Machine-learning estimates, not calculations

1. bcc Ta(111) on orthorhombic CaZrO3(010): estimated r2SCAN+rVV10 (remark: this method failed a lab check: work of separation) ideal work of separation 2.48 J/m²
2. tetragonal Mo5Si3(110) on tetragonal WSi2(001): estimated r2SCAN+rVV10 ideal work of separation 3.82 J/m²
3. Fd-3m MgIn2S4(100) on P-43m Cu3TaS4(100): estimated r2SCAN+rVV10 ideal work of separation 0.6 J/m²
4. Sr(111) on Si3N4(10−10) (β-silicon nitride structure): estimated r2SCAN+rVV10 (remark: this method failed its lab check) ideal work of separation 1.42 J/m²
5. R-3c NdAlO3(01-12) on Pnma CaTiO3(010): estimated r2SCAN+rVV10 ideal work of separation 2.25 J/m²
6. hexagonal C(0001) on trigonal SiO2(10-10): estimated r2SCAN+rVV10 (remark: this method failed a lab check: work of separation) ideal work of separation 0.35 J/m²
7. rhombohedral Al2O3(0001) on trigonal AlPO4(0001): estimated r2SCAN+rVV10 ideal work of separation 2.92 J/m²
8. Fd-3m LaRu2(100) on Pm-3m ThRh3(110): estimated r2SCAN+rVV10 ideal work of separation 3.86 J/m²